Estimates from a network trained on simulations for materials that may not exist.

Calculations on the CdTe/Mg0.4375Hg0.5625Te heterojunction, strained to MgTe (001) with ML-HSE06+SOC (remark: this method failed a lab check) yield a band offset CBM(second layer) − CBM(first layer) of -0.30 eV. With ML-HSE06, we obtain for C7H4Br4FGaO in P21/m, no. 11 a predicted band gap of 4.05 eV. With ML-r2SCANh, we obtain for Li4ZnBi2Br12 in Pnma a ΔEf of -1.24 eV atom⁻¹. With ML-r2SCAN+U+rVV10, we obtain for W2AlFeO8 (1-10) in P-1, no. 2 a surface energy per unit area of 1.20 J m-2. Calculations on ZrMnCsF7 in Cmcm, no. 63 with ML-PBEsol+U (remark: without LO-TO splitting) yield a highest Γ-point phonon frequency of 580 cm^-1. With ML-HSE06, we obtain for Hf2Sc2Ba4O11 in I4/mmm, no. 139 a predicted band gap of 4.14 eV. Calculations on the (110) surface of KAgS in Ccc2 with ML-r2SCAN yield an ionisation energy of 4.00 eV. With ML-r2SCAN, we obtain for AlRh2Sc8 in Imm2, no. 44 a ΔEf of -0.48 eV atom⁻¹. With ML-HSE06+SOC, we obtain for the In0.0625Al0.25Ga0.6875N/Zn0.9375Cd0.0625O heterojunction, strained to GaN (0001) (remark: this method failed a lab check) a band offset VBM(first layer) − VBM(second layer) of -0.24 eV. With ML-r2SCAN with HSE06's shift, we obtain for amorphous B47Si34Ba19 oxynitride with 51% N (remark: a learned potential made the glass; this method failed a lab check) a predicted band gap energy by the Tauc method of 4.62 eV. With ML-r2SCAN, we obtain for a-Si0.75Y0.25O0.94N0.62 (remark: a learned potential made the glass) a predicted band gap including tail states of 3.53 eV. Calculations on Bi2Co2Fe2CaBa6O16 in C2/m, no. 12 with ML-HSE06 yield a predicted band gap of 2.49 eV. Calculations on a-Y2O3-Nb2O5-HfO2 (molar ratio 51.4:32.1:16.5) with ML-r2SCAN+rVV10 (remark: a learned potential made the glass) yield a volumetric mass density of 5.54 g/cc. Calculations on amorphous Ti47Fe35Si18 oxide with ML-r2SCAN+rVV10 (remark: a learned potential made the glass) yield a formation energy of -2.87 eV atom⁻¹. Calculations on amorphous SiO2/HfO2 with a mixed-oxide dipole layer (75% Sr, 25% V) with ML-r2SCAN (remark: a learned potential made the glass; this method failed a lab check; the HfO2 is largely crystalline) yield a Vth shift of -0.917 V. With ML-r2SCAN, without spin-orbit coupling, over all directions, we obtain for Ba6Bi4ClF25 in P-1 an electron effective mass m* of 6.0 m_0.